{"formula": "LaSc2Zn4Ni12Mo2Ir8", "sg": "Pmm2", "xc": "ML-r²SCAN", "shear modulus of elasticity [GPa]": 84}